Machine-learning estimates (not first-principles results)

ML-r2SCAN+rVV10 with HSE06 band edges predicts that hexagonal Ti(0001) on cubic PbF<sub>2</sub>(111) (remark: this method failed a lab check) has a barrier height Φ<sub>Bn</sub> of 1.83 eV.
ML-r2SCAN+rVV10 with HSE06 band edges gives body-centered cubic Mo(111) on cubic CaS(100) (remark: this method failed a lab check) a barrier height Φ<sub>Bn</sub> of 0.53 eV.